{"formula": "BiSrMnO6", "sg": "P-1", "xc": "ML-r2SCAN meta-GGA", "volume dependence of the magnetic moment, ∂ln m/∂ln V": 0.22}
{"formula": "orthorhombic MnCo6Al5", "sg": "Cmmm", "xc": "ML-r2SCAN meta-GGA", "volume dependence of the magnetic moment, ∂ln m/∂ln V": 1.62}
{"formula": "Er2CoP", "sg": "Amm2", "xc": "ML-r2SCAN meta-GGA", "remark": "4f moments left out", "volume dependence of the magnetic moment, ∂ln m/∂ln V": 1.60}
{"formula": "cubic YMgCo4", "sg": "F-43m", "xc": "ML-r2SCAN meta-GGA", "volume dependence of the magnetic moment, ∂ln m/∂ln V": 0.84}
{"formula": "La6Y6Co2Cu5Au5", "sg": "Cmmm", "xc": "ML-r2SCAN meta-GGA", "volume dependence of the magnetic moment, ∂ln m/∂ln V": 2.18}
{"formula": "cubic Mn2IrMo", "sg": "F-43m", "xc": "ML-r2SCAN meta-GGA", "volume dependence of the magnetic moment, ∂ln m/∂ln V": 1.03}
{"formula": "CrSiNiO6", "sg": "P42nm", "xc": "ML-r2SCAN+U", "volume dependence of the magnetic moment, ∂ln m/∂ln V": 1.24}
{"formula": "NiWSi4O12", "sg": "C2", "xc": "ML-r2SCAN+U", "volume dependence of the magnetic moment, ∂ln m/∂ln V": -0.02}
{"formula": "monoclinic K2Ni3F8", "sg": "P2_1/c", "xc": "ML-r2SCAN+U", "volume dependence of the magnetic moment, ∂ln m/∂ln V": 0.00}
{"formula": "orthorhombic Ba5Gd2Fe2Ru", "sg": "Ibam", "xc": "ML-r2SCAN meta-GGA", "volume dependence of the magnetic moment, ∂ln m/∂ln V": 0.16}
{"formula": "MnRhTe4", "sg": "P2/m", "xc": "ML-r2SCAN+rVV10", "volume dependence of the magnetic moment, ∂ln m/∂ln V": 0.45}
{"formula": "trigonal Sr4Ca2V3O12", "sg": "P3", "xc": "ML-r2SCAN+U", "volume dependence of the magnetic moment, ∂ln m/∂ln V": 0.30}
{"formula": "orthorhombic AlNiB3", "sg": "Cmcm", "xc": "ML-r2SCAN meta-GGA", "volume dependence of the magnetic moment, ∂ln m/∂ln V": 2.91}
{"formula": "orthorhombic Sr6GdGa6NiPt2", "sg": "Pmma", "xc": "ML-r2SCAN meta-GGA", "volume dependence of the magnetic moment, ∂ln m/∂ln V": 0.00}
{"formula": "tetragonal Ac2Ru2O7", "sg": "I4_1/a", "xc": "ML-r2SCAN+U", "volume dependence of the magnetic moment, ∂ln m/∂ln V": 0.36}
{"formula": "triclinic Gd7Cu16TiO32", "sg": "P1", "xc": "ML-r2SCAN+U", "volume dependence of the magnetic moment, ∂ln m/∂ln V": 0.06}
{"formula": "tetragonal Al4CrGa3", "sg": "P4/mmm", "xc": "ML-r2SCAN meta-GGA", "volume dependence of the magnetic moment, ∂ln m/∂ln V": 2.03}
{"formula": "trigonal Sc2NiIr4Si3", "sg": "P3m1", "xc": "ML-r2SCAN meta-GGA", "volume dependence of the magnetic moment, ∂ln m/∂ln V": 3.31}
{"formula": "monoclinic Gd2Be2TiO7", "sg": "P2", "xc": "ML-r2SCAN meta-GGA", "volume dependence of the magnetic moment, ∂ln m/∂ln V": 0.01}
{"formula": "CeMn3Tl3I8Cl6", "sg": "C2", "xc": "ML-r2SCAN+U+rVV10", "volume dependence of the magnetic moment, ∂ln m/∂ln V": 0.05}
{"formula": "tetragonal La8Ce", "sg": "I4/mmm", "xc": "ML-r2SCAN meta-GGA", "volume dependence of the magnetic moment, ∂ln m/∂ln V": 2.87}
{"formula": "monoclinic Ca3CoBiO6", "sg": "C2/c", "xc": "ML-r2SCAN+U", "volume dependence of the magnetic moment, ∂ln m/∂ln V": 0.09}
{"formula": "Hf8Ti4Al3Zn5Cu10", "sg": "Pc", "xc": "ML-r2SCAN meta-GGA", "volume dependence of the magnetic moment, ∂ln m/∂ln V": 1.88}